a Co2MnGe(110)/SrHfO3(010) stack was studied in ML-r2SCAN+rVV10 with HSE06 band edges (remark: this method failed a lab check), where its barrier height ΦBn equals 2.5 eV.

A neutral Ca vacancy in Ca3Cu3Bi3Sb8Au10 (P-3m1) (Ca-rich) was studied in ML-r2SCAN+rVV10, where its formation enthalpy equals 3.7 eV.

BAs(110) contacted by TiN was studied in ML-r²SCAN, where its energy per unit interface area equals 2.1 J m⁻².

F on O's site in CsSm(CO3)2 (C2/c) was studied in ML-r2SCAN with HSE06 band edges (remark: further charges may be stable; 4f levels left out), where its (+/0) defect level above the top of the valence band equals 3.6 eV.